According to ML-HSE06 with spin–orbit coupling, AlAs0.375Sb0.625/In0.9375Al0.0625As on GaSb(001) has a predicted second layer's gap of 0.359 eV.
According to ML-HSE06 with spin–orbit coupling, the Al₀.₂₅Ga₀.₇₅As₀.₆₂₅P₀.₃₇₅/GaAsP (P content 62.5%) interface, (001) orientation, at the in-plane lattice constant of Al₀.₃₇₅Ga₀.₆₂₅P has a predicted second layer's gap of 1.92 eV.
At the ML-HSE06 with spin–orbit coupling level, the Hg₀.₅₆₂₅Zn₀.₄₃₇₅S₀.₉₃₇₅Te₀.₀₆₂₅/AlGaAs (Al content 6.25%) interface, (110) orientation, at the in-plane lattice constant of GaAs shows a predicted second layer's gap of 1.38 eV.
According to ML-HSE06 with spin–orbit coupling, the AlSb/Al₀.₃₁₂₅Ga₀.₆₈₇₅As₀.₉₃₇₅Sb₀.₀₆₂₅ interface, (001) orientation, at the in-plane lattice constant of GaP has a predicted second layer's gap of 1.47 eV.
At the ML-HSE06 with spin–orbit coupling level, AlSb/Hg0.375Mg0.625Se on InAs0.5P0.5(001) shows a predicted second layer's gap of 1.69 eV.
At the ML-HSE06 with spin–orbit coupling level, the InGaN (In content 25%)/ZnO interface, (0001) orientation, at the in-plane lattice constant of GaN shows a predicted second layer's gap of 2.53 eV.
According to ML-HSE06 with spin–orbit coupling, the SiGe (Ge content 90.625%)/SiGe (Ge content 31.25%) interface, (001) orientation, at the in-plane lattice constant of Si₀.₂₅Ge₀.₇₅ has a predicted second layer's gap of 0.74 eV.
According to ML-HSE06 with spin–orbit coupling, the InGaN (In content 6.25%)/AlGaN (Al content 50%) interface, (0001) orientation, at the in-plane lattice constant of ZnO has a predicted second layer's gap of 3.81 eV.
At the ML-HSE06 with spin–orbit coupling level, the In₀.₅Al₀.₃₁₂₅Ga₀.₁₈₇₅As/GaSb interface, (110) orientation, at the in-plane lattice constant of InP shows a predicted second layer's gap of 0.580 eV.
At the ML-HSE06 with spin–orbit coupling level, the GaAsP (P content 56.25%)/Al₀.₅Ga₀.₅As₀.₃₇₅Sb₀.₆₂₅ interface, (001) orientation, at the in-plane lattice constant of GaSb shows a predicted second layer's gap of 1.04 eV.
According to ML-HSE06 with spin–orbit coupling, the In₀.₆₂₅Ga₀.₃₇₅As₀.₁₈₇₅P₀.₈₁₂₅/InP interface, (110) orientation, at the in-plane lattice constant of Ge has a predicted second layer's gap of 1.37 eV.
At the ML-HSE06 with spin–orbit coupling level, the ZnCdS (Zn content 50%)/GeSn (Sn content 6.25%) interface, (001) orientation, at the in-plane lattice constant of Si shows a predicted second layer's gap of 0.366 eV.
At the ML-HSE06 with spin–orbit coupling level, GaAs0.125P0.5625Sb0.3125/Ge on Si0.71875Ge0.28125(001) shows a predicted second layer's gap of 0.600 eV.
According to ML-HSE06 with spin–orbit coupling, In0.375Ga0.625As0.125Sb0.875/InAs0.4375P0.5625 on InP(001) has a predicted second layer's gap of 0.90 eV.
According to ML-HSE06 with spin–orbit coupling, GaSb/In0.125Al0.875As0.125Sb0.875 on GaSb(001) has a predicted second layer's gap of 1.45 eV.
At the ML-HSE06 with spin–orbit coupling level, the In₀.₁₈₇₅Al₀.₁₂₅Ga₀.₆₈₇₅As/InGaP (In content 62.5%) interface, (001) orientation, at the in-plane lattice constant of GaSb shows a predicted second layer's gap of 0.69 eV.
According to ML-HSE06 with spin–orbit coupling, GaAs0.875P0.125/In0.375Al0.5Ga0.125As0.875P0.125 on GaAs(001) has a predicted second layer's gap of 1.69 eV.
According to ML-HSE06 with spin–orbit coupling, the InGaP (In content 25%)/SiGe (Ge content 43.75%) interface, (001) orientation, at the in-plane lattice constant of Ge₀.₉₀₆₂₅Sn₀.₀₉₃₇₅ has a predicted second layer's gap of 0.467 eV.
At the ML-HSE06 with spin–orbit coupling level, the InGaAs (In content 56.25%)/In₀.₁₈₇₅Al₀.₆₂₅Ga₀.₁₈₇₅As₀.₆₈₇₅Sb₀.₃₁₂₅ interface, (001) orientation, at the in-plane lattice constant of In₀.₃₇₅Ga₀.₆₂₅As shows a predicted second layer's gap of 1.49 eV.
According to ML-HSE06 with spin–orbit coupling, the In₀.₈₁₂₅Ga₀.₁₈₇₅As₀.₃₁₂₅P₀.₆₈₇₅/AlAsSb (Sb content 62.5%) interface, (001) orientation, at the in-plane lattice constant of InP has a predicted second layer's gap of 1.40 eV.
At the ML-HSE06 with spin–orbit coupling level, the AlPSb (Sb content 37.5%)/InAlP (In content 31.25%) interface, (110) orientation, at the in-plane lattice constant of GaP shows a predicted second layer's gap of 1.74 eV.
At the ML-HSE06 with spin–orbit coupling level, the InGaAs (In content 68.75%)/InAlAs (In content 31.25%) interface, (001) orientation, at the in-plane lattice constant of GaAs₀.₈₁₂₅P₀.₁₈₇₅ shows a predicted second layer's gap of 1.64 eV.
According to ML-HSE06 with spin–orbit coupling, In0.5Al0.3125Ga0.1875As/In0.1875Al0.8125As0.75Sb0.25 on InAs(001) has a predicted second layer's gap of 1.33 eV.
According to ML-HSE06 with spin–orbit coupling, In0.625Ga0.375As0.8125P0.1875/Al0.375Ga0.625As0.9375Sb0.0625 on InP(001) has a predicted second layer's gap of 1.13 eV.
According to ML-HSE06 with spin–orbit coupling, In0.5Ga0.5P/Hg0.375Mg0.625S on Si0.5Ge0.5(110) has a predicted second layer's gap of 2.28 eV.
According to ML-HSE06 with spin–orbit coupling, Si0.6875Sn0.3125/In0.375Al0.625As0.125P0.875 on InP(001) has a predicted second layer's gap of 1.70 eV.
According to ML-HSE06 with spin–orbit coupling, the InGaP (In content 75%)/Zn₀.₃₇₅Cd₀.₂₅Mg₀.₃₇₅Se interface, (110) orientation, at the in-plane lattice constant of InP has a predicted second layer's gap of 2.38 eV.
According to ML-HSE06 with spin–orbit coupling, In0.25Al0.75As0.3125P0.6875/MgS on ZnSe(001) has a predicted second layer's gap of 4.58 eV.
According to ML-HSE06 with spin–orbit coupling, the InAlAs (In content 87.5%)/In₀.₈₁₂₅Ga₀.₁₈₇₅As₀.₈₁₂₅Sb₀.₁₈₇₅ interface, (001) orientation, at the in-plane lattice constant of InAs has a predicted second layer's gap of 0.145 eV.
At the ML-HSE06 with spin–orbit coupling level, the ZnSeTe (Te content 31.25%)/ZnMgSe (Zn content 56.25%) interface, (001) orientation, at the in-plane lattice constant of GaAs shows a predicted second layer's gap of 2.74 eV.
At the ML-HSE06 with spin–orbit coupling level, the In₀.₃₇₅Ga₀.₆₂₅As₀.₆₈₇₅Sb₀.₃₁₂₅/Zn₀.₀₆₂₅Cd₀.₉₃₇₅S₀.₉₃₇₅Se₀.₀₆₂₅ interface, (001) orientation, at the in-plane lattice constant of In₀.₄₃₇₅Ga₀.₅₆₂₅As shows a predicted second layer's gap of 2.06 eV.
At the ML-HSE06 with spin–orbit coupling level, the In₀.₈₁₂₅Al₀.₁₈₇₅As₀.₅P₀.₅/Al₀.₇₅Ga₀.₂₅As₀.₂₅Sb₀.₇₅ interface, (001) orientation, at the in-plane lattice constant of In₀.₂₅Al₀.₇₅As₀.₂₅Sb₀.₇₅ shows a predicted second layer's gap of 1.29 eV.